Machine-learning estimates, not calculations

At the estimated r2SCAN+rVV10 level, cubic PrH2(110) on orthorhombic TaB(001) shows a work of separation per unit area of 2.35 J/m². According to estimated r2SCAN+rVV10, cubic YMg(100) on orthorhombic SrRuO3(010) has a work of separation per unit area of 5.99 J/m². At the estimated r2SCAN+rVV10 level, trigonal PtSe2(0001) on cubic PbTe(110) (remark: this method failed a lab check: work of separation) shows a work of separation per unit area of 0.42 J/m². According to estimated r2SCAN+rVV10, I4/mmm HfH2(101) on Pm-3m YAg(110) has a work of separation per unit area of 1.94 J/m². According to estimated r2SCAN+rVV10, tetragonal Nb3Si(110) on cubic ZnTe(110) (remark: this method failed a lab check: work of separation) has a work of separation per unit area of 2.21 J/m². According to estimated r2SCAN+rVV10, cubic PtIn2(110) on monoclinic Cu2SiS3(010) (remark: this method failed a lab check: work of separation) has a work of separation per unit area of 0.93 J/m². At the estimated r2SCAN+rVV10 level, trigonal IrGe4(0001) on cubic Be2C(111) (remark: this method failed a lab check: work of separation) shows a work of separation per unit area of 1.49 J/m². At the estimated r2SCAN+rVV10 level, tetragonal Y2BiO2(001) on orthorhombic Ag3Sn(100) shows a work of separation per unit area of 2.1 J/m². At the estimated r2SCAN+rVV10 level, tetragonal MnAl(001) on rhombohedral CuGaO2(01-12) (remark: this method failed a lab check: work of separation) shows a work of separation per unit area of 1.81 J/m². At the estimated r2SCAN+rVV10 level, Zr(0001) bonded to Ta2C(01−12) (remark: this method has passed no lab check, and failed one on pairs that react) shows an interface separation energy of 3.98 J/m². According to estimated r2SCAN+rVV10, cubic TmTl(110) on cubic YRh2(111) has a work of separation per unit area of 2.77 J/m². At the estimated r2SCAN+rVV10 level, orthorhombic La3TaO7(001) on cubic MgSc2S4(110) shows a work of separation per unit area of 1.09 J/m². According to estimated r2SCAN+rVV10, cubic ScSb(100) on tetragonal MgSb2O6(001) (remark: this method failed a lab check: work of separation) has a work of separation per unit area of 2.5 J/m². According to estimated r2SCAN+rVV10, P63/mmc Ti(0001) on Pm-3m NdZn(111) has a work of separation per unit area of 3.03 J/m². At the estimated r2SCAN+rVV10 level, CoAl(110) on KTaO3(110) (cubic perovskite structure) (remark: this method failed a lab check: a work of adhesion's change between two substrates) shows an interface separation energy of 1.08 J/m². According to estimated r2SCAN+rVV10, cubic SrMg(100) on 6H SiC(10-10) (remark: this method failed a lab check: work of separation) has a work of separation per unit area of 3.08 J/m². At the estimated r2SCAN+rVV10 level, tetragonal MoSi2(001) on cubic TlBr(100) (remark: this method failed a lab check: work of separation) shows a work of separation per unit area of 0.46 J/m². According to estimated r2SCAN+rVV10, hexagonal HfB2(11-20) on tetragonal TlInSe2(100) (remark: this method failed a lab check: work of separation) has a work of separation per unit area of 1.45 J/m². At the estimated r2SCAN+rVV10 level, orthorhombic Ca3VN3(001) on rhombohedral NaNO3(0001) shows a work of separation per unit area of 1.36 J/m². According to estimated r2SCAN+rVV10, hexagonal Ti3AlC2(0001) on hexagonal Ti2GaN(0001) has a work of separation per unit area of 4.93 J/m². According to estimated r2SCAN+rVV10, hexagonal Mg(10-11) on orthorhombic K2Se3(110) (remark: this method failed a lab check: work of separation) has a work of separation per unit area of 1.47 J/m². According to estimated r2SCAN+rVV10, orthorhombic Co2Si(100) on cubic ScPt(110) has a work of separation per unit area of 3.69 J/m². According to estimated r2SCAN+rVV10, Zn(0001) on YSi(111) (CrB structure) (remark: this method has passed no lab check, and failed one on pairs that react) has an interface separation energy of 1.59 J/m². At the estimated r2SCAN+rVV10 level, cubic Cu3TaS4(110) on orthorhombic Zn2PN3(100) shows a work of separation per unit area of 0.89 J/m².